Approximate values from a learned model for possibly hypothetical materials (not first-principles results).

Compound & Symmetry & System & Theory & Remark & Result \\
\hline
Sr3Al2N4 & C2/c & Ga on N's site, in the growth that favours it most & ML-r²SCAN+rVV10 with HSE06 band edges & further charges may be stable & ΔH$_{f}$ (E$_{F}$ = E$_{VBM}$ + E$_{g}$/2) 4.5 eV \\
SrCa(CO$_{3}$)$_{2}$ & Pmc2$_{1}$ & substitutional N on the O site, at the chemical potential limit most favorable to the defect & ML-r²SCAN with HSE06 band edges & further charges may be stable & ΔH$_{f}$ (E$_{F}$ = E$_{VBM}$ + E$_{g}$/2) 2.0 eV \\
BeHPO₄·H₂O & P1 & v_O, in the growth regime where the defect forms most readily & ML-r²SCAN with HSE06 band edges & further charges may be stable & ΔH$_{f}$ (E$_{F}$ = E$_{VBM}$ + E$_{g}$/2) 2.1 eV \\
MgCdSe2 & P-4m2 & N on Se's site, in the growth that favours it most & ML-r²SCAN+rVV10 with HSE06 band edges & further charges may be stable & ΔH$_{f}$ (E$_{F}$ = E$_{VBM}$ + E$_{g}$/2) 2.4 eV \\
inverse spinel MgIn$_{2}$O$_{4}$ & P4$_{1}$22 & substitutional Al on the Mg site & an ML model of the study of a defect (r²SCAN, against HSE06's band edges) & further charges may be stable & defect formation energy E$_{f}$ (E$_{F}$ at midgap, most favorable chemical potentials) -1.3 eV \\
MgCN2 & R-3m & S on N's site, in the growth that favours it most & ML-r²SCAN with HSE06 band edges & further charges may be stable & ΔH$_{f}$ (E$_{F}$ = E$_{VBM}$ + E$_{g}$/2) 4.7 eV \\
Ba7Ge4Te5 & Pm & Te on Ge's site, in the growth that favours it most & ML-r²SCAN+rVV10 with HSE06 band edges & further charges may be stable & ΔH$_{f}$ (E$_{F}$ = E$_{VBM}$ + E$_{g}$/2) 1.0 eV \\
CuBe2GaTe4 & I-42m & Mg on Ga's site & an ML model of the study of a defect (r²SCAN, against HSE06's band edges) & further charges may be stable & defect formation energy E$_{f}$ (E$_{F}$ at midgap, most favorable chemical potentials) 0.0 eV \\
BeAl$_{2}$GeAs$_{4}$ & I-4 & substitutional Y on the Ge site, at the chemical potential limit most favorable to the defect & ML-r²SCAN+rVV10 with HSE06 band edges & further charges may be stable & ΔH$_{f}$ (E$_{F}$ = E$_{VBM}$ + E$_{g}$/2) 2.4 eV \\
SrGa2S4 & P21/c & interstitial Sr, in the growth that favours it most & ML-r²SCAN with HSE06 band edges & further charges may be stable & ΔH$_{f}$ (E$_{F}$ = E$_{VBM}$ + E$_{g}$/2) 2.4 eV \\
BaErAgS$_{3}$ & C2/m & vacant S site, at the chemical potential limit most favorable to the defect & ML-r²SCAN with HSE06 band edges & further charges may be stable & ΔH$_{f}$ (E$_{F}$ = E$_{VBM}$ + E$_{g}$/2) 2.2 eV \\
ZrSnO$_{4}$ & Cmmm & substitutional Al on the Zr site & an ML model of the study of a defect (r²SCAN, against HSE06's band edges, with one trapped carrier's self-interaction removed) & further charges may be stable & defect formation energy E$_{f}$ (E$_{F}$ at midgap, most favorable chemical potentials) 1.2 eV \\